Neural-network predictions for known or invented materials (not calculations)

Within ML-PBEsol, the (010) TiHfZn₂N₄ surface (P1̄, no. 2) is found to have an ionization energy of 4.76 eV.